Machine-learning estimates, not calculations

compound & symmetry & system & theory & remark & result \\
\hline
HfO$_2$ & #29 & Ti-on-Hf substitution neighboring a W-on-Hf substitution ($\mathrm{Ti_{Hf}}$–$\mathrm{W_{Hf}}$) & surrogate DFT-HSE06 & - & E$_b$ for ($\mathrm{Ti_{Hf}}$–$\mathrm{W_{Hf}}$)$^{-2}$ formed from $\mathrm{Ti_{Hf}}^{-1}$ + $\mathrm{W_{Hf}}^{-1}$ (energy released on pairing) 0.02 eV \\
HfZrO4 & Pc & Fe on Zr's site next to Ti on Hf's site, an ordered alloy & surrogate DFT-HSE06 & shallow levels aren't counted & E(−4/−5) - E$_{VBM}$ 5.57 eV \\
MgO & - & Li-on-Mg substitution neighboring a Se-on-O substitution ($\mathrm{Li_{Mg}}$–$\mathrm{Se_{O}}$) & ML-DFT-HSE06 & shallow levels aren't counted & E$_{CBM}$ - E(+1/0) 5.17 eV \\
Al2O3 & R-3c & Cu migration by the vacancy mechanism, corundum, on Al's site, paired with a vacancy of Al, charge -5 & estimated DFT-r2SCAN & - & migration barrier 2.25 eV \\
4H-SiC & - & F-on-C substitution neighboring a Ge-on-C substitution ($\mathrm{F_{C}}$–$\mathrm{Ge_{C}}$) & estimated DFT-HSE06 & - & E$_b$ for ($\mathrm{F_{C}}$–$\mathrm{Ge_{C}}$)$^{-1}$ formed from $\mathrm{F_{C}}^{-1}$ + $\mathrm{Ge_{C}}^{0}$ (energy released on pairing) 1.2 eV \\
wurtzite BeO & P63mc & C on Be's site next to C on O's site & estimated DFT-HSE06 & - & E$_b$ for E$_F$ at the VBM (energy released on pairing) -2.05 eV \\
ZnTe & - & C-on-Zn substitution neighboring an O-on-Te substitution ($\mathrm{C_{Zn}}$–$\mathrm{O_{Te}}$) & estimated DFT-HSE06 & - & E$_b$ for ($\mathrm{C_{Zn}}$–$\mathrm{O_{Te}}$)$^{0}$ formed from $\mathrm{C_{Zn}}^{0}$ + $\mathrm{O_{Te}}^{0}$ (energy released on pairing) 0.65 eV \\
beta-Ga2O3 & C2/m & Si on Ga's site next to interstitial N & ML-DFT-HSE06 & - & E$_b$ for neutral pair from neutral constituents (energy released on pairing) 1.99 eV \\
β-Si$_3$N$_4$ & #176 & K-on-Si substitution neighboring a Nb-on-Si substitution ($\mathrm{K_{Si}}$–$\mathrm{Nb_{Si}}$) & estimated DFT-HSE06 & - & E$_b$ for ($\mathrm{K_{Si}}$–$\mathrm{Nb_{Si}}$)$^{-3}$ formed from $\mathrm{K_{Si}}^{-3}$ + $\mathrm{Nb_{Si}}^{0}$ (energy released on pairing) 0.58 eV \\
cubic In$_2$O$_3$ & - & B-on-In substitution neighboring a Mo-on-In substitution ($\mathrm{B_{In}}$–$\mathrm{Mo_{In}}$) & ML-predicted DFT-HSE06 & - & E$_b$ for neutral pair from neutral constituents (energy released on pairing) 0.33 eV \\
GaN & - & F interstitial neighboring the Li interstitial ($\mathrm{F_{i}}$–$\mathrm{Li_{i}}$) & surrogate DFT-HSE06 & shallow levels aren't counted & E(+2/0) - E$_{VBM}$ 0.28 eV \\
GaP & - & F-on-P substitution neighboring the Mn interstitial ($\mathrm{F_{P}}$–$\mathrm{Mn_{i}}$) & surrogate DFT-HSE06 & - & E$_b$ for ($\mathrm{F_{P}}$–$\mathrm{Mn_{i}}$)$^{0}$ formed from $\mathrm{F_{P}}^{0}$ + $\mathrm{Mn_{i}}^{0}$ (energy released on pairing) 1.25 eV \\
hexagonal La2O3 & P-3m1 & C on O's site next to a vacancy of O & estimated DFT-HSE06 & - & E$_b$ for ($\mathrm{C_{O}}$–$\mathrm{Va_{O}}$)$^{+4}$ formed from $\mathrm{C_{O}}^{+2}$ + $\mathrm{Va_{O}}^{+2}$ (energy released on pairing) 0 eV \\
baddeleyite (ZrO$_2$) & - & Co interstitial neighboring an O interstitial ($\mathrm{Co_{i}}$–$\mathrm{O_{i}}$) & ML-predicted DFT-HSE06 & - & E$_b$ for ($\mathrm{Co_{i}}$–$\mathrm{O_{i}}$)$^{+3}$ formed from $\mathrm{Co_{i}}^{+3}$ + $\mathrm{O_{i}}^{0}$ (energy released on pairing) 0.31 eV \\
Ge & - & substitutional Te neighboring the F interstitial ($\mathrm{Te_{Ge}}$–$\mathrm{F_{i}}$) & surrogate DFT-HSE06 & - & E$_b$ for ($\mathrm{Te_{Ge}}$–$\mathrm{F_{i}}$)$^{+1}$ formed from $\mathrm{Te_{Ge}}^{+2}$ + $\mathrm{F_{i}}^{-1}$ (energy released on pairing) 0.79 eV \\
rutile GeO$_2$ & #136 & Ga-on-Ge substitution neighboring a Sr-on-Ge substitution ($\mathrm{Ga_{Ge}}$–$\mathrm{Sr_{Ge}}$) & ML-predicted DFT-HSE06 & shallow levels aren't counted & E(−1/−2) - E$_{VBM}$ 1.59 eV \\